* K<sub>3</sub>BiSe<sub>3</sub> (P2<sub>1</sub>3): ML-r2SCAN+rVV10 shifted to the HSE06 gap predicted absorption onset relative to the band gap 0.032 eV
* MgGeBr<sub>4</sub> (C2/m): ML-r2SCAN+rVV10 shifted to the HSE06 gap predicted absorption onset relative to the band gap 0.326 eV